## polar orthorhombic ZrO2, Hf-on-Zr substitution (HfZr), growth conditions most conducive to defect formation
ML-r2SCAN with HSE06 band edges results
remark: further charges may be stable
formation energy with Fermi level in mid gap: 0.0 eV